Compound	Symmetry	Case	Functional	Remark	Result
Gd2SiO5	C2/c	Ba on Gd's site	an ML model of the study of a defect (r²SCAN, against HSE06's band edges, with one trapped carrier's self-interaction removed)	further charges may be stable	defect's formation energy in mid-gap, under the growth that favours it 0.5 eV
ordered MgTe0.75Se0.25	P-4m2	N_Se defect	an ML model of the study of a defect (r²SCAN, against HSE06's band edges)	further charges may be stable	defect's formation energy in mid-gap, under the growth that favours it 1.2 eV
AsB2O6Sc	R-3	Al_B defect, in the growth that favours it most	ML-r²SCAN with HSE06 band edges	further charges may be stable	formation energy with Fermi level in mid gap 1.5 eV
CsTe	C2/m	Cs vacancy, in the growth that favours it most	ML-r²SCAN+rVV10 with HSE06 band edges	further charges may be stable	formation energy with Fermi level in mid gap 0.5 eV